Estimated by a model fitted to DFT

formula & case & method & remark & result \\
\hline
ZB InP & Ga on P's site next to Hf on In's site & ML-HSE06 & shallow levels aren't counted & energy of the +2/+1 transition above the valence band top 0.18 eV \\
Hf0.5Zr0.5O2 in hafnia's polar orthorhombic form, with Hf and Zr in alternate (001) planes & S on O's site next to interstitial Fe & ML-estimated HSE06 & shallow levels aren't counted & E(+2/+1) − E_VBM 2.76 eV \\
bixbyite In2O3 & complex of Al replacing an In atom and Be at an In site & ML-predicted HSE06 & shallow levels aren't counted & ε(0/-1) referenced to the valence band edge 1.33 eV \\
Cu & Cu-site Sb with an adjacent Cu vacancy, fcc & ML-predicted r2SCAN & - & migration barrier 0.82 eV \\